Calculated results with some random noise added

Compound	Space group	System	Functional	Remark	Result
periclase (MgO)	-	Ga on the Mg sublattice next to substitutional Al on the Mg site	approximate HSE06	-	complex binding energy, Al_Mg(+1) + Ga_Mg(+1) → Al_Mg–Ga_Mg(+2) -0.31 eV
rhombohedral LaAlO3	-	Mg atom occupying an Al site paired with a V_Al vacancy	approximate HSE06	the host may rearrange around Mg_Al–v_Al(0)	neutral complex dissociation energy 1.71 eV
monoclinic HfO2	-	fluorine substituting for oxygen paired with an oxygen vacancy	approximate HSE06	-	pair binding energy at total charge +2 -0.53 eV
Hf0.5Zr0.5O2 in hafnia's polar orthorhombic form, with Hf and Zr in alternate (001) planes	-	Sc replacing a Hf atom next to a Sr_Hf substitution	approximate HSE06	the host may rearrange around Sc_Hf–Sr_Hf(+2); the host may rearrange around Sr_Hf(+2)	binding energy (positive if they attract) (Sc_Hf(0) + Sr_Hf(+2) → Sc_Hf–Sr_Hf(+2)) 0.33 eV
3C-SiC	F-43m	one C atom in place of a host Si atom as a nearest neighbour of substitutional Al on the Si site	approximate HSE06	Al_Si(0) may not be converged	binding energy (positive if they attract) (Al_Si(0) + C_Si(0) → Al_Si–C_Si(0)) 0.28 eV
w-AlN	-	Sc-on-Al substitution as a nearest neighbour of the Li_Al substitutional defect	approximate HSE06	-	stabilization energy of the pair in Li_Al(+1) + Sc_Al(0) → Li_Al–Sc_Al(+1) -0.19 eV
Si-I	-	nearest-neighbour pair of In occupying one Si site and Zn occupying one Si site	approximate HSE06	-	defect-pair binding energy for In_Si(-1) + Zn_Si(0) → In_Si–Zn_Si(-1) 1.11 eV
monoclinic ZrO2	P21/c	germanium at a zirconium site next to a scandium atom occupying a zirconium site	approximate HSE06	-	binding energy with pair and constituents neutral 0.53 eV
wurtzite GaN	-	first-neighbour pair formed by an interstitial Ga atom and a single Fe atom replacing Ga	approximate HSE06	Fe_Ga–Ga_i(+3) has rearranged away from the named sites	binding energy at E_F = the valence band's top 1.16 eV
cubic diamond (C)	-	Si_C-C_i complex	approximate HSE06	-	energy released by the reaction Si_C(0) + C_i(-2) → Si_C–C_i(-2) 3 eV
α-quartz GeO2	P3121	V_O vacancy beside substitutional hafnium on the germanium sublattice	approximate HSE06	-	binding energy (positive if they attract) (between neutral defects) -0.6 eV
α-Al2O3	-	C-on-Al substitution next to the F-on-O substitution	approximate HSE06	C_Al–F_O can rearrange into a lower defect	binding energy (positive if they attract) (C_Al(+2) + F_O(+1) → C_Al–F_O(+3)) 0.2 eV